- Cu2GeS3 (space group Cc), antisite Ge on the S sublattice (Ge_S): ML-r2SCAN+rVV10 with HSE06 band edges (remark: further charges may be stable) trap level Et − Ev (0/−1) 0.54 eV
- MgSiAsP (space group Cc), C replacing P (C_P): ML-r2SCAN with HSE06 band edges (remark: further charges may be stable) trap level Et − Ev (0/−1) 0.17 eV